compound	symmetry	functional	formation energy from the elements [eV/atom]
cubic La5SrSb6	P4332	ML-r2SCAN+rVV10	-1.40
CeAl4InCo3Cl22	Pnn2	ML-r2SCAN+U+rVV10	-1.61